{"compound": "amorphous In38Te55S7", "method": "ML-r2SCAN+rVV10", "remark": "a learned potential made the glass", "density [g/cm³]": 5.6}
{"compound": "In0.75Ga0.25As0.3125P0.6875/indium phosphide heterostructure, pseudomorphic on In0.4375Al0.5625P(001)", "method": "ML-HSE06+SOC", "remark": "this method failed a lab check", "hole barrier from the first layer into the second [eV]": 0.2}
{"compound": "MgAs3", "space_group": "R-3m", "system": "As and Mg on each other's sites, charge: 0", "method": "ML-r2SCAN", "energy to exchange two nearby atoms [eV]": 1.7}
{"compound": "orthorhombic Ti2NbAlCrO9", "space_group": "Cmmm, No. 65", "method": "ML-r2SCAN", "energy of formation [eV/atom]": -3.0}
{"compound": "Mg2Pt3Al9", "space_group": "Cmcm", "system": "(001) surface", "method": "ML-r2SCAN", "surface energy [J/m2]": 1.3}
{"compound": "Si23.3K15.6Ba3.4O57.7 glass", "method": "ML-r2SCAN with HSE06's shift", "remark": "a learned potential made the glass; this method failed a lab check", "predicted Tauc gap [eV]": 5.7}
{"compound": "amorphous Mg39Se40S21", "method": "ML-r2SCAN", "remark": "a learned potential made the glass", "static dielectric constant": 10}
{"compound": "KMnBr3", "space_group": "Pm-3m", "system": "(110) surface, from the bulk band edges", "method": "ML-r2SCAN+U", "ionization energy [eV]": 7.0}
{"compound": "ZrBe12", "space_group": "I4/mmm", "system": "(001) surface", "method": "ML-r2SCAN", "surface energy [J/m2]": 2.5}
{"compound": "SbTeSeS glass (atomic ratio Sb:Te:Se:S = 10:11:7:72)", "method": "ML-HSE06", "remark": "a learned potential made the glass", "predicted gap without tail states [eV]": 2.0}
{"compound": "SiO2/HfO2 (amorphous, oxide dipole layer with Cs/Ca = 50/50)", "method": "ML-r2SCAN", "remark": "a learned potential made the glass; this method failed a lab check; the HfO2 is largely crystalline", "threshold shift [V]": -1.61}
{"compound": "tetragonal TiGe4(107) surface", "space_group": "I4/mmm, No. 139", "method": "ML-r2SCAN+rVV10", "work function [eV]": 4.5}
{"compound": "β-Al0.5In0.5GaO3/β-AlGaO3 heterostructure, pseudomorphic on β-Ga2O3(−201)", "method": "an ML model of a dielectric-dependent hybrid+SOC", "remark": "this method failed a lab check", "electron barrier from the first layer into the second [eV]": 0.7}
{"compound": "cadmium(0001) deposited on La-terminated lanthanum oxyorthosilicate (010)", "method": "ML-r2SCAN+rVV10 with HSE06 band edges", "electron barrier [eV]": 2.3}
{"compound": "PbTiO3/La0.5Y0.5ScO3 on LaScO3(001)", "method": "an ML model of a dielectric-dependent hybrid+SOC", "remark": "this method failed a lab check", "electron barrier from the first layer into the second [eV]": 2.8}
{"compound": "KErTe2(0001) (R-3m) deposited on Ca3VN3(010) (Cmcm)", "method": "ML-r2SCAN+rVV10 with HSE06 band edges", "remark": "4f levels left out", "valence offset (film less substrate) [eV]": -0.2}
{"compound": "ScBa3As3", "space_group": "P63mc", "system": "(10-10) surface", "method": "ML-r2SCAN", "surface energy [J/m2]": 0.6}
{"compound": "monoclinic NaAgB2S4(010) surface", "space_group": "Cc, No. 9", "system": "from the bulk band edges", "method": "ML-r2SCAN", "ionization energy [eV]": 5.6}
{"compound": "orthorhombic Rb2ZnH4", "space_group": "Pnma, No. 62", "system": "zinc-site aluminum (AlZn)", "method": "ML-HSE06", "remark": "further charges may be stable", "transition level above valence band (+1/0) [eV]": 4.1}
{"compound": "monoclinic BiGaO3", "space_group": "C2/c, No. 15", "method": "ML-HSE06", "energy of formation [eV/atom]": -1.5}
{"compound": "orthorhombic Am2YSe", "space_group": "Cmcm, No. 63", "system": "neutral yttrium vacancy (VY), Y-rich", "method": "ML-r2SCAN+rVV10", "defect formation energy [eV]": 1.8}
{"compound": "orthorhombic NiSn4Pt3", "space_group": "Cmcm, No. 63", "method": "ML-r2SCAN", "phonon-limited resistivity at 300 K [μΩ cm]": 13}
{"compound": "cubic Hg3(AsO4)Br", "space_group": "P213, No. 198", "method": "ML-r2SCAN", "mean electron mass [m_e]": 0.9}
{"compound": "hexagonal Ba5CuAs3", "space_group": "P63/mcm, No. 193", "system": "arsenic-site carbon (CAs)", "method": "ML-DD-RSH-CAM", "remark": "further charges may be stable", "transition level above valence band (0/-1) [eV]": 0.7}